Estimates, from a fitted model

Columns: ML-estimated band gap [eV]; ML-estimated formation energy [eV/atom]; ML-estimated Debye temperature [K]; ML-estimated high-frequency dielectric constant
Fe1.95Cu0.05O3, 2.20 -1.69 570 6.7
Ba₂BiInO₆, 1.80 -2.21 400 5.0
Ba₂.₉₇Mg₀.₀₃TiS₅, 1.99 -2.14 250 5.5
K₀.₈Na₀.₂BiP₂S₆, 2.26 -0.59 210 6.1
Al6S7, 2.45 -1.15 410 6.9
Cs2AgBi0.16Sb0.84Br6, 2.14 -1.23 140 5.0
AgNdOS, 2.52 -2.14 280 6.2
MnNdS₃, 1.31 -1.67 310 9
Li2InCrTe4, 0.74 -0.66 180 9
MnNa₂S₈Sn₃, 1.67 -0.80 240 5.7
PSe₁.₉₇S₂.₀₃Cu₃, 1.84 -0.28 290 9
NaInS0.2Se1.8, 2.54 -0.97 220 6.2
Na₀.₃Li₀.₇InO₂, 4.03 -1.99 450 3.7
BiClMgO₂, 3.69 -1.98 260 3.9
Fe₂HgSe₄, 0.55 -0.34 180 10
AlHo₄S₉Sb, 2.16 -1.80 280 6.8